Values estimated by a neural network for known or invented materials (not calculations)

Crystal & Space group & System & Functional & Remark & Result \\
\hline
Na2H4TeO6 & C2/m & - & ML-r2SCANh & - & εs 6.22 \\
BaRhIrCu & R3m & - & ML-r2SCAN meta-GGA & - & E_form -0.14 eV per atom \\
LuTa/a-ZrO₂, with 4.5 O/nm² at the interface & - & - & ML-r2SCAN meta-GGA & a learned potential made the glass & ideal work of separation with unrelaxed surfaces 4.38 J/m² \\
Sr2Sc2O5 & Pbcm & - & ML-r2SCAN+U & - & electron effective mass 1.10 m0 \\
Ca₅Au₆Ga & Immm & - & ML-r2SCAN meta-GGA & - & bulk modulus B 61 GPa \\
In₀.₄₃₇₅Al₀.₂₅Ga₀.₃₁₂₅P/In₀.₈₁₂₅Ga₀.₁₈₇₅As₀.₉₃₇₅P₀.₀₆₂₅ heterojunction, (001) orientation, at the in-plane lattice constant of InP & - & - & ML-HSE06 + SOC & this method failed a lab check & CBO (second layer relative to the first layer) -0.78 eV \\
interface between TiN and In₂AsP(110) & - & - & ML-r2SCAN meta-GGA & - & interface energy E_int 1.77 J/m² \\
Be6Te5Se & P-421m & - & ML-r2SCAN meta-GGA & - & ion-clamped dielectric constant (r²SCAN) 6.60 \\
monolayer phosphorene on Tl(0001) & - & - & ML-r2SCAN+rVV10 & - & work of separation without relaxation 0.54 J/m² \\
interface between ScSe and AlGaN₂(101̄0) & - & - & ML-r2SCAN with HSE06 band edges & this method failed a lab check & electron Schottky barrier 1.58 eV \\
In₆Ag₅Sn₆Ge₄Bi₉ & R3m & - & ML-HSE06 hybrid DFT & - & predicted energy band gap 0.00 eV \\
Ga₀.₇₅In₀.₂₅As/InAs heterojunction, (001) orientation, at the in-plane lattice constant of GaAs & - & - & ML-HSE06 + SOC & this method failed a lab check & VBO (first layer relative to the second layer) -0.24 eV \\
PdSiF₆ & Fm3̄m & - & ML-r2SCAN meta-GGA & - & hole effective mass 9.7 m0 \\
Pmn21 Ag3AsS4(010) on P-6m2 WC(10-10), fit 4 & - & - & ML-r2SCAN+rVV10 & this method failed a lab check & work of separation 1.24 J/m² \\
body-centered cubic La & - & nickel dissolved at low concentration & ML-r2SCAN meta-GGA & - & E_sol relative to the pure solute element 0.30 eV \\
As₂Ca₄O₉ & Pbam & Ca_As + As_Ca antisite pair, charge: 0 & ML-r2SCAN meta-GGA & - & antisite pair formation energy (nearby sites) 4.12 eV \\